{"compound": "Rb₂Na₃Sm₃Bi₂S₁₀", "space_group": "P4₃2₁2", "method": "ML-r2SCAN", "CBM effective mass [m_0]": 0.71}
{"compound": "hexagonal NbN(101̄1)/ZnF₂(100) junction, fit 2", "method": "ML-r2SCAN+rVV10", "remark": "this method failed a lab check", "work of separation [J m⁻²]": 2.51}